Calculated results with some random noise added

Calculations on the carbon–phosphorus complex (Cᵢ–P(C)) in 4H-SiC with approximate HSE06 hybrid DFT yield a pairing energy for P(C) (q = +1) + Cᵢ (q = -2) → (P(C)-Cᵢ) (q = -1) (energy cost of separating the pair) of 0.3 eV.

Calculations on the silicon–boron complex (Si(Al)–B(Al)) in 2H-AlN with approximate HSE06 hybrid DFT yield a pairing energy for neutral pair from neutral constituents (energy cost of separating the pair) of 1.06 eV.

With approximate r2SCAN meta-GGA, we obtain for Zr migration by the interstitial mechanism in La2O3 in P-3m1 (hexagonal, charge +2, unpaired electrons: 2) an E_m in the (0 0 1) plane of 2 eV.

With approximate HSE06 hybrid DFT, we obtain for Al on Mg's site next to Ti on Mg's site in MgO in Fm-3m a (1+/0) defect level above the top of the valence band of 5.92 eV.

Calculations on the strontium–strontium complex (Sr(Hf)–Sr(Hf)) in HfZrO₄ in Pc, no. 7 (chemically ordered alloy) with approximate HSE06 hybrid DFT yield a pairing energy for Sr(Hf) (q = -2) + Sr(Hf) (q = 0) → (Sr(Hf)-Sr(Hf)) (q = -2) (energy cost of separating the pair) of 0.16 eV.

With approximate HSE06 hybrid DFT, we obtain for the vacancy–silicon complex (Vac(Sc)–Si(Sc)) in cubic Sc₂O₃ a (2-/4-) defect level above the top of the valence band of 5.73 eV.

Calculations on the zinc–gallium complex (Zn(In)–Ga(In)) in cubic In₂O₃ with approximate HSE06 hybrid DFT yield a pairing energy for neutral pair from neutral constituents (energy cost of separating the pair) of -0.27 eV.

With approximate HSE06 hybrid DFT, we obtain for S on As's site next to S on As's site in zinc-blende GaAs in F-43m a pairing energy for E_F at midgap (energy cost of separating the pair) of -0.14 eV.